| crystal | symmetry | method | remark | estimated Eg [eV] |
|---|---|---|---|---|
| AlZnSbTe2Se2 | No. 2 | ML-DFT-HSE06 | - | 1.56 |
| Rb11Ce3YBi7Se22 | No. 2 | ML-DFT-HSE06 | - | 2.40 |
| Sr6BiP5 | No. 156 | ML-HSE06 with spin-orbit coupling | - | 1.13 |
| Tl2MgCrF6 | No. 139 | ML-DFT-HSE06 | - | 2.92 |
| Li17Al17As4O8Te20 | No. 111 | ML-DFT-HSE06 | - | 2.24 |
| Fe2Al5IrO12 | No. 146 | ML-DFT-HSE06 | - | 2.30 |
| GeH2F4 | No. 9 | ML-DFT-HSE06 | - | 6.84 |
| CaCd15O16 | No. 229 | ML-DFT-HSE06 | - | 1.00 |
| Mg2CdAs2 | No. 51 | ML-DFT-HSE06 | - | 1.11 |
| Na2MgZnIn2 | No. 72 | ML-DFT-HSE06 | - | 0.00 |
| Sc2Be4Al2C5 | P-3m1 | ML-DFT-HSE06 | - | 0.48 |
| NdAlTeO6 | No. 163 | ML-DFT-HSE06 | 4f levels left out | 5.60 |
| Mg3Pt20As6 | No. 216 | ML-DFT-HSE06 | - | 0.00 |
| Li2PrCdSbO2 | No. 62 | ML-DFT-HSE06 | 4f levels left out | 1.29 |
| Cs2PuMn4In2O12 | No. 2 | ML-DFT-HSE06 | - | 2.09 |
| Na2SrCa3YBiSe8 | P2 | ML-DFT-HSE06 | - | 2.76 |
| HgBi2S3O | No. 2 | ML-DFT-HSE06 | - | 1.93 |
| LaY3Ge12N20 | Cm | ML-DFT-HSE06 | - | 3.51 |
| Gd2CrIrO8 | No. 119 | ML-DFT-HSE06 | - | 1.51 |
| ZrCrSe | P4/nmm | ML-DFT-HSE06 | - | 0.00 |
| Tl2WO6 | No. 14 | ML-DFT-HSE06 | - | 2.39 |
| C38H32F2N2Sn2 | No. 2 | ML-DFT-HSE06 | - | 3.54 |
| Rb6PbBr8 | No. 148 | ML-DFT-HSE06 | - | 4.92 |
| InGa7Sn3N12 | No. 143 | ML-GW (G0W0 from r2SCAN) | - | 2.09 |